Surrogate-model predictions

Task: estimate the surrogate r2SCAN+rVV10 result for the CoGe₂(110)/Ag(110) interface.
Answer: work of separation 2.06 J/m²

Q: What does surrogate r2SCAN+rVV10 give for Fm-3m Al(111) on P63/mmc Er(0001)?
A: The work of separation is 2.71 J/m².

Task: estimate the surrogate r2SCAN+rVV10 result for the In(101)/YI₃(0001) interface (remark: this method failed a lab check: work of separation).
Answer: work of separation 0.24 J/m²

Task: estimate the surrogate r2SCAN+rVV10 result for P63/mmc La(0001) on R-3 ScCl3(0001) (remark: this method failed a lab check: work of separation).
Answer: work of separation 0.71 J/m²